Learned estimates of DFT results for real and hypothetical materials

We ran ML-r2SCAN+rVV10 on C2/m Hf2Te(001) on P63/mmc AuSn(10-10), fit 2 and found that its ΔΦ (Hf2Te relative to AuSn) is -0.92 eV. When TiRu(110) grown on Y5Si3(10-10) is calculated with ML-r2SCAN+rVV10, the ΔΦ (TiRu relative to Y5Si3) is 1.34 eV. We ran ML-r2SCAN+rVV10 on Fm-3m Yb(100) on Fd-3m LaRu2(110), fit 2 and found that its ΔΦ (Yb relative to LaRu2) is -1.01 eV. We ran ML-r2SCAN+rVV10 on RuAl(111) grown on NiAs(10-11), fit 3 and found that its ΔΦ (RuAl relative to NiAs) is -0.24 eV. When Mo(110) grown on LaRu2(110) is calculated with ML-r2SCAN+rVV10, the ΔΦ (Mo relative to LaRu2) is 1.06 eV. When Pt(100) grown on YB6(111) is calculated with ML-r2SCAN+rVV10, the ΔΦ (Pt relative to YB6) is 1.66 eV. When P63/mmc Ti2AlN(0001) on Pm-3m PrHg(100) is calculated with ML-r2SCAN+rVV10, the ΔΦ (Ti2AlN relative to PrHg) is 1.29 eV. When Fm-3m ZrN(100) on P-3m1 SiTe2(01-11) is calculated with ML-r2SCAN+rVV10, the ΔΦ (ZrN relative to SiTe2) is -2.71 eV.